ML-r2SCAN with HSE06 band edges predicts that a C-on-O substitution (CO) in triclinic Ca$_{2}$(Te$_{2}$O$_{5}$)(TeO$_{3}$) (P$\bar{1}$, triclinic) (at the allowed chemical potentials that minimize its formation energy) (remark: further charges may be stable) has a formation energy (charge +1, Fermi level at VBM) of 3.43 eV. ML-r2SCAN with HSE06 band edges predicts that a H interstitial defect ($\mathrm{H_{i}}$) in tetragonal Ag$_{2}$MgGeS$_{4}$ (I$\bar{4}$, tetragonal) (at the allowed chemical potentials that minimize its formation energy) (remark: further charges may be stable) has a formation energy (charge +1, Fermi level at VBM) of 0.14 eV. ML-r2SCAN with HSE06 band edges gives a La-on-Sr substitution (LaSr) in trigonal BaSrZn$_{2}$O$_{2}$Se$_{2}$ (P3m1, trigonal) (at the allowed chemical potentials that minimize its formation energy) (remark: further charges may be stable) a formation energy (charge +1, Fermi level at VBM) of -2.17 eV. ML-r2SCAN with HSE06 band edges predicts that F on S's site in Cu2S (P43212) (in the growth that favours it most) (remark: further charges may be stable) has a formation energy (charge +1, Fermi level at VBM) of 0.59 eV. ML-r2SCAN with HSE06 band edges gives Cl on O's site in KMgP3O9 (P-6c2) (in the growth that favours it most) (remark: further charges may be stable) a formation energy (charge +1, Fermi level at VBM) of -1.38 eV. ML-r2SCAN with HSE06 band edges gives a W-on-Nb substitution (WNb) in orthorhombic Nb$_{2}$Pd$_{3}$Se$_{8}$ (Pbam, orthorhombic) (at the allowed chemical potentials that minimize its formation energy) (remark: further charges may be stable) a formation energy (charge +1, Fermi level at VBM) of -0.29 eV. ML-r2SCAN with HSE06 band edges predicts that a H interstitial defect ($\mathrm{H_{i}}$) in monoclinic LiCuSnS$_{3}$ (C2, monoclinic) (at the allowed chemical potentials that minimize its formation energy) (remark: further charges may be stable) has a formation energy (charge +1, Fermi level at VBM) of 0.45 eV. ML-r2SCAN+rVV10 with HSE06 band edges gives N on Si's site in Cd2SnSiAs4 (I-4) (in the growth that favours it most) (remark: further charges may be stable) a formation energy (charge +1, Fermi level at VBM) of 2.88 eV. ML-r2SCAN with HSE06 band edges gives a substitutional N dopant (NC) in diamond (C) (at the allowed chemical potentials that minimize its formation energy) (remark: further charges may be stable) a formation energy (charge +1, Fermi level at VBM) of 1.64 eV. ML-r2SCAN with HSE06 band edges predicts that a N-on-O substitution (NO) in trigonal RbSb(PO$_{4}$)$_{2}$ (P$\bar{3}$, trigonal) (at the allowed chemical potentials that minimize its formation energy) (remark: further charges may be stable) has a formation energy (charge +1, Fermi level at VBM) of 3.21 eV. ML-r2SCAN+rVV10 with HSE06 band edges gives a Sb interstitial ($\mathrm{Sb_{i}}$) in monoclinic InAl$_{2}$Sb$_{3}$ (Cc, monoclinic) (at the allowed chemical potentials that minimize its formation energy) (remark: further charges may be stable) a formation energy (charge +1, Fermi level at VBM) of 2.76 eV. ML-r2SCAN with HSE06 band edges predicts that a H interstitial defect ($\mathrm{H_{i}}$) in cubic Zn$_{3}$BeS$_{4}$ (P$\bar{4}$3m, cubic) (at the allowed chemical potentials that minimize its formation energy) (remark: further charges may be stable) has a formation energy (charge +1, Fermi level at VBM) of 0.34 eV.